ML-r2SCANh gives Hf$_{2}$Ta$_{2}$O$_{9}$ (space group P2/m) a formation energy of -3.41 eV per atom.

ML-DFT-HSE06 predicts that Sr$_{3}$Ti$_{2}$V$_{2}$O$_{12}$ (space group Pn$\bar{3}$m) has a formation energy of -2.93 eV per atom.